ML-r²SCAN with spin–orbit coupling predicts that Li(BaF2)3(AsF6) (space group P2_1, #4) has a coefficient α of the SOC-induced valence-band spin splitting of 0.069 eV Å.
ML-r²SCAN with spin–orbit coupling predicts that C11H6Cl2PdN (space group P-1, #2) has a coefficient α of the SOC-induced valence-band spin splitting of 0.000 eV Å.
ML-r²SCAN with spin–orbit coupling predicts that Zr2(NH3)8P3H3 (space group P21/m) has a coefficient α of the SOC-induced valence-band spin splitting of 0.000 eV Å.
ML-r²SCAN with spin–orbit coupling predicts that KH3F4 (space group R-3c) has a coefficient α of the SOC-induced valence-band spin splitting of 0.000 eV Å.
ML-r²SCAN with spin–orbit coupling predicts that NaCs3Ce2S6 (space group C2/m, #12) has a coefficient α of the SOC-induced valence-band spin splitting of 0.000 eV Å.
ML-r²SCAN with spin–orbit coupling gives Cu18H36N8O8Mo2 (space group P-1) a coefficient α of the SOC-induced valence-band spin splitting of 0.000 eV Å.
ML-r²SCAN with spin–orbit coupling predicts that K2SrLiY3Ag2Se8 (space group C2/m, #12) has a coefficient α of the SOC-induced valence-band spin splitting of 0.000 eV Å.
ML-r²SCAN with spin–orbit coupling gives BaCa5Te6 (space group C2/m) a coefficient α of the SOC-induced valence-band spin splitting of 0.000 eV Å.
ML-r²SCAN with spin–orbit coupling predicts that KLiV2O6 (space group C2/c, #15) has a coefficient α of the SOC-induced valence-band spin splitting of 0.000 eV Å.
ML-r²SCAN with spin–orbit coupling gives Na3Bi2AlS6 (space group C2/m) a coefficient α of the SOC-induced valence-band spin splitting of 0.000 eV Å.
ML-r²SCAN with spin–orbit coupling gives TlHgAs3S6 (space group P21/c) a coefficient α of the SOC-induced valence-band spin splitting of 0.000 eV Å.
ML-r²SCAN with spin–orbit coupling gives C10H9ClN4OPt (space group P-1, #2) a coefficient α of the SOC-induced valence-band spin splitting of 0.000 eV Å.